Estimates for ideal, clean interfaces

Within surrogate r²SCAN+rVV10, TiO2(112) [I4_1/amd]/Y2MoO6(100) [C2/c] is found to have a W_sep of 1.52 J/m².
Within surrogate r²SCAN+rVV10, NiAs(10-11) [P6_3/mmc]/KNdTe2(0001) [R-3m] (remark: this method failed a lab check: work of separation) is found to have a W_sep of 0.45 J/m².
B(01-12) [R-3m]/ScAlN2(010) [Pmc2_1] [wurtzite (10-10)] was studied in surrogate r²SCAN+rVV10, where its W_sep equals 3.08 J/m².
Within surrogate r²SCAN+rVV10, I-42d CuGaSe2(110) on Fm-3m Na2Se(110) is found to have a W_sep of 0.48 J/m².
Within surrogate r²SCAN+rVV10, Ti6Ge5(011) [Ibam]/KH(110) [Fm-3m] (remark: this method failed a lab check: work of separation) is found to have a W_sep of 1.19 J/m².
R-3m Y2C(0001) on P4/mmm MnPt(110) was studied in surrogate r²SCAN+rVV10, where its W_sep equals 3.13 J/m².
Within surrogate r²SCAN+rVV10, P-3m1 SrZn2As2(0001) on R-3m Sb2Te3(0001) is found to have a W_sep of 0.48 J/m².
TmIn3(110) [Pm-3m]/CaF2(110) [Fm-3m] was studied in surrogate r²SCAN+rVV10 (remark: this method failed a lab check: work of separation), where its W_sep equals 0.78 J/m².
Within surrogate r²SCAN+rVV10, PdTe2(0001) [P-3m1]/Ir4Si5(100) [P2_1/m] is found to have a W_sep of 1.25 J/m².
Pd4S(001) [P-42_1c]/Ta5B6(010) [Cmmm] was studied in surrogate r²SCAN+rVV10, where its W_sep equals 5.01 J/m².
Within surrogate r²SCAN+rVV10, Ta2N(10-10) [P-31m]/LaFeO3(110) [Pnma] (remark: this method failed a lab check: work of separation) is found to have a W_sep of 2.6 J/m².
Within surrogate r²SCAN+rVV10, FeNi(001) [P4/mmm]/ScNbO4(110) [P2/c] (remark: this method failed a lab check: work of separation) is found to have a W_sep of 1.67 J/m².
Nb(110) on LiGaO2(010) (β-NaFeO2 structure) was studied in surrogate r²SCAN+rVV10 (remark: this method failed a lab check: a work of adhesion's change between two substrates), where its W_sep equals 2.47 J/m².
TaRu(110) [P4/mmm]/Zr2Si(101) [I4/mcm] was studied in surrogate r²SCAN+rVV10, where its W_sep equals 4.38 J/m².
Within surrogate r²SCAN+rVV10, Fm-3m LuS(100) on I4/mmm SrO2(001) (remark: this method failed a lab check: work of separation) is found to have a W_sep of 2.93 J/m².
Pnma TiSi(210) on Pbcn Mo2C(010) was studied in surrogate r²SCAN+rVV10, where its W_sep equals 4 J/m².
P-6m2 TaN(10-11) on Pmmn Ag3Sn(021) was studied in surrogate r²SCAN+rVV10, where its W_sep equals 2.76 J/m².
Within surrogate r²SCAN+rVV10, WSi2(101) with a Re(0001) overlayer (remark: this method has passed no lab check, and failed one on pairs that react) is found to have a W_sep of 4.52 J/m².
Within surrogate r²SCAN+rVV10, HfN(100) [Fm-3m]/Ca4P2O(001) [I4/mmm] (remark: this method failed a lab check: work of separation) is found to have a W_sep of 0.86 J/m².
R-3c Zr3O(11-23) on Fm-3m Al(110) was studied in surrogate r²SCAN+rVV10, where its W_sep equals 2.87 J/m².
TiAl(101) on TaSi2(0001) (C40 structure) was studied in surrogate r²SCAN+rVV10 (remark: this method has passed no lab check, and failed one on pairs that react), where its W_sep equals 4.32 J/m².
W(100) [Pm-3n]/Pd7Se2(001) [P2_1/c] was studied in surrogate r²SCAN+rVV10, where its W_sep equals 4.1 J/m².
Within surrogate r²SCAN+rVV10, YNiBi(100) [F-43m]/SrTe(100) [Fm-3m] is found to have a W_sep of 1.31 J/m².
P63/mmc Hf(0001) on Fm-3m Rb2Se(110) was studied in surrogate r²SCAN+rVV10 (remark: this method failed a lab check: work of separation), where its W_sep equals 0.99 J/m².